# ML estimates (not simulated directly)

Crystal  Space group  Case  Method  Remark  Result
Be2B4C5  I-4m2  (001) facet  ML-r2SCAN+D4  -  work function 4.53 eV
lanthanum copper indium selenide (La2CuInSe4)  Cmcm  -  ML-r2SCANh  -  static dielectric constant κ 24.1
BaIn2Se4  P-43m  -  ML-r2SCAN and r2SCAN+rVV10  -  static dielectric constant κ 10.1
gallium boride (Ga3B4)  Immm  (112) facet  ML-r2SCAN meta-GGA  -  γ_surf 0.70 J/m^2
amorphous Ge38As12S50  -  -  ML-r2SCAN meta-GGA  a learned potential made the glass  low-frequency dielectric constant 12.5
Cr3Pt on amorphous HfO2  -  -  ML-r2SCAN meta-GGA  a learned potential made the glass; this method failed a lab check  WF_eff 4.13 eV
amorphous Al73Si12Hf10Y5 oxide  -  -  ML-r2SCAN+rVV10  a learned potential made the glass  Young's modulus 141 GPa
palladium indium sulfide (PdIn2S4)  I-4  neutral indium-site vacancy (V_{In}), In-rich  ML-r2SCAN meta-GGA  -  defect formation energy 3.47 eV
ZrSmBi2 intermetallic  F-43m  -  ML-r2SCAN meta-GGA  -  electrical resistivity at 300 K 54 micro-ohm cm
CdTe  F-43m  I on Te's site, in the growth that favours it most  ML-r2SCAN+rVV10 with HSE06 band edges  further charges may be stable  formation energy ΔEf with the Fermi level at the center of the bandgap 0.07 eV
titanium nickel platinum nitride (Ti3Ni12PtN4)  P-3  (0001) facet  ML-DFT (PBEsol)  -  work function 5.38 eV
Sc11Al7Co10  Cm  -  ML-r2SCAN, quasi-harmonic to first order  -  mean linear thermal expansion coefficient at 300 K from r2SCAN 10.7 ×10⁻⁶ K⁻¹
lithium indium gallium telluride (Li2InGaTe4)  I-42m  lithium interstitial migration, ion charge: 1, path: the easiest  ML-r2SCAN+rVV10 on a learned potential's paths  -  barrier height for migration 0.39 eV
Fd-3m Si(111) on I-42d AgAlS2(101)  -  -  ML-r2SCAN+rVV10 with HSE06 band edges  -  valence band offset of the film with respect to the substrate 1.47 eV
tetragonal PbTiO3(100) on top of TiO2(101) [I4_1/amd]  -  -  ML-r2SCAN+rVV10 with HSE06 band edges  -  valence band offset of the film with respect to the substrate 1.46 eV
Zr4FeH2RhO12  I4/mmm  -  ML-r2SCAN+U+rVV10  -  K0 190 GPa
CuPt2Zr4 intermetallic  Fd-3m  (111) facet  ML-RPBE  -  nitrogen adsorption energy calculated with the RPBE functional -2.62 eV
Sn3VFe intermetallic  P2_1/m  (301) facet  ML-r2SCAN meta-GGA  -  work function 4.28 eV
La2FeGa9  Immm  -  ML-r2SCAN meta-GGA  -  G 41.6 GPa
potassium platinum arsenide (KPtAs)  P2_13  (110) facet  ML-r2SCAN meta-GGA  -  γ_surf 0.53 J/m^2
amorphous Al60Mg40 oxide  -  -  ML-r2SCAN+rVV10  a learned potential made the glass  formation energy per atom (E_form) -3.13 eV/atom
Pd4VAl3 intermetallic  R-3m  -  ML-r2SCAN meta-GGA  -  plasma frequency 3.37 eV
lanthanum bismuth telluride (LaBiTe3)  P2_1/m  -  ML-r2SCAN+rVV10  -  estimated band gap 1.06 eV
Nd3InSe6  Cmc21  (110) surface  ML-r2SCAN+rVV10  4f levels left out  ionization potential (IP) 5.38 eV
amorphous Si58Na42 oxide  -  -  ML-r2SCAN with HSE06's shift  a learned potential made the glass; this method failed a lab check  estimated Tauc gap energy ET 5.58 eV
cobalt calcium antimonide (CoCa6Sb)  R-3  (3-2-12) facet  ML-r2SCAN meta-GGA  -  work function 2.76 eV
amorphous Zn81As16Ga3 oxide  -  -  ML-r2SCAN+rVV10  a learned potential made the glass  formation energy per atom (E_form) -1.61 eV/atom
AgAlSe2(101) on top of AlAs(100)  -  -  ML-r2SCAN+rVV10 with HSE06 band edges  -  valence band offset of the film with respect to the substrate -0.49 eV
gadolinium yttrium oxide (GdYO4)  C2/c  (010) facet, from the bulk band edges  ML-r2SCAN meta-GGA  -  ionization potential (IP) 5.84 eV
ZnS0.4375Te0.5625/AlAs0.625Sb0.375 on InP(001)  -  -  ML-HSE06 with spin–orbit coupling  this method failed a lab check  conduction band offset of the second layer with respect to the first layer 0.01 eV
BaF2 (barium difluoride)  P4_2/mnm  aluminum replacing barium (Al_{Ba})  ML-r2SCAN with HSE06 band edges  further charges may be stable  (+1/0) level relative to the valence band maximum 6.52 eV
a-Al2O3 covered by La  -  -  ML-r2SCAN meta-GGA  a learned potential made the glass  unrelaxed W_sep 3.19 J/m^2